# Predictions of a model fitted to DFT for known or invented materials

* crystalline HfNbN2 on amorphous HfSiO4: ML-r²SCAN (remark: a learned potential made the glass; this method failed a lab check) effective work function 4.84 eV
* BiTi on a hafnium silicate substrate: ML-r²SCAN (remark: a learned potential made the glass; this method failed a lab check) effective work function 4.26 eV
* largely disordered NbV on a hafnium oxide substrate: ML-r²SCAN (remark: a learned potential made the glass; this method failed a lab check) effective work function 3.73 eV
* crystalline IrRu on a hafnium silicate substrate, with 7 interfacial O atoms per nm²: ML-r²SCAN (remark: a learned potential made the glass; this method failed a lab check) effective work function 6.22 eV
* crystalline HfTiN2 on amorphous HfSiO4: ML-r²SCAN (remark: a learned potential made the glass; this method failed a lab check) effective work function 3.80 eV
* Tl3Nb on a silica substrate: ML-r²SCAN (remark: a learned potential made the glass; this method failed a lab check) effective work function 3.79 eV
* crystalline ZrTaC2 on a zirconia substrate, with 2 interfacial O atoms per nm²: ML-r²SCAN (remark: a learned potential made the glass; this method failed a lab check) effective work function 4.63 eV
* largely disordered OsPb on an alumina substrate, with 4.5 interfacial O atoms per nm²: ML-r²SCAN (remark: a learned potential made the glass; this method failed a lab check) effective work function 4.64 eV
* largely disordered MoTl on a hafnium silicate substrate, with 4.5 interfacial O atoms per nm²: ML-r²SCAN (remark: a learned potential made the glass; this method failed a lab check) effective work function 4.72 eV
* IrPt on amorphous ZrO2 with 7 O/nm² between them: ML-r²SCAN (remark: a learned potential made the glass; this method failed a lab check) effective work function 6.07 eV
* crystalline IrY on a hafnium oxide substrate, with 4.5 interfacial O atoms per nm²: ML-r²SCAN (remark: a learned potential made the glass; this method failed a lab check) effective work function 3.70 eV
* Mo3Ta on a hafnium silicate substrate: ML-r²SCAN (remark: a learned potential made the glass; this method failed a lab check) effective work function 4.12 eV
* Mo3Tl on a hafnium oxide substrate: ML-r²SCAN (remark: a learned potential made the glass; this method failed a lab check) effective work function 3.96 eV
* Bi3Sn on a hafnium silicate substrate: ML-r²SCAN (remark: a learned potential made the glass; this method failed a lab check) effective work function 4.43 eV
* W3Cr on amorphous ZrO2 with 7 O/nm² between them: ML-r²SCAN (remark: a learned potential made the glass; this method failed a lab check) effective work function 4.28 eV
* GaAu on a silica substrate: ML-r²SCAN (remark: a learned potential made the glass; this method failed a lab check) effective work function 4.32 eV
* largely disordered Re3Ca on a silica substrate: ML-r²SCAN (remark: a learned potential made the glass; this method failed a lab check) effective work function 3.17 eV
* crystalline W3AlC4 on amorphous HfO2: ML-r²SCAN (remark: a learned potential made the glass; this method failed a lab check) effective work function 4.12 eV
* crystalline Ti3YN4 on amorphous Al2O3: ML-r²SCAN (remark: a learned potential made the glass; this method failed a lab check) effective work function 3.22 eV
* WSi on a hafnium silicate substrate: ML-r²SCAN (remark: a learned potential made the glass; this method failed a lab check) effective work function 4.41 eV
* Pt3La on amorphous SiO2: ML-r²SCAN (remark: a learned potential made the glass; this method failed a lab check) effective work function 3.74 eV
* crystalline Ta3ScC4 on an alumina substrate: ML-r²SCAN (remark: a learned potential made the glass; this method failed a lab check) effective work function 3.87 eV
* crystalline Hf3YN4 on a hafnium oxide substrate, with 7 interfacial O atoms per nm²: ML-r²SCAN (remark: a learned potential made the glass; this method failed a lab check) effective work function 4.17 eV
* HfTl on a zirconia substrate, with 2 interfacial O atoms per nm²: ML-r²SCAN (remark: a learned potential made the glass; this method failed a lab check) effective work function 3.63 eV
* crystalline Cr3Rh on amorphous ZrO2 with 4.5 O/nm² between them: ML-r²SCAN (remark: a learned potential made the glass; this method failed a lab check) effective work function 4.42 eV
* largely disordered NiZr on an alumina substrate: ML-r²SCAN (remark: a learned potential made the glass; this method failed a lab check) effective work function 3.61 eV
* Os3Ir on amorphous HfSiO4: ML-r²SCAN (remark: a learned potential made the glass; this method failed a lab check) effective work function 4.79 eV
* W3Co on a zirconia substrate: ML-r²SCAN (remark: a learned potential made the glass; this method failed a lab check) effective work function 4.11 eV
* crystalline Zr3MgC4 on a hafnium silicate substrate: ML-r²SCAN (remark: a learned potential made the glass; this method failed a lab check) effective work function 3.83 eV
* crystalline Ir3Ru on an alumina substrate, with 2 interfacial O atoms per nm²: ML-r²SCAN (remark: a learned potential made the glass; this method failed a lab check) effective work function 5.50 eV
* crystalline VWN2 on amorphous Al2O3 with 4.5 O/nm² between them: ML-r²SCAN (remark: a learned potential made the glass; this method failed a lab check) effective work function 5.23 eV
* largely disordered PtTi on an alumina substrate: ML-r²SCAN (remark: a learned potential made the glass; this method failed a lab check) effective work function 4.03 eV